Estimates from a network trained on simulations for real and hypothetical materials (not simulated directly).

MgTa7Ni7Ir in C2/m
functional: ML-r2SCAN
ħω_p,min: 2.2 eV

La2MgSc4Ga2Ge3 in P21/m, #11
functional: ML-r2SCAN
ħω_p,min: 1.1 eV

IrCu2Ta2 in R-3m, #166
functional: ML-r2SCAN
ħω_p,min: 3.2 eV

NbPd5Al4 in P4/mmm, #123
functional: ML-r2SCAN
ħω_p,min: 5.5 eV

Mg2Sc9InCu2W5 in R3m
functional: ML-r2SCAN
ħω_p,min: 1.8 eV

Sr8TePtS in Imma, #74
functional: ML-r2SCAN
ħω_p,min: 1.6 eV

PuRuSi2 in Pnma
functional: ML-r2SCAN
ħω_p,min: 1.1 eV

Hf4PtCu in P-3m1, #164
functional: ML-r²SCAN+rVV10
ħω_p,min: 2.9 eV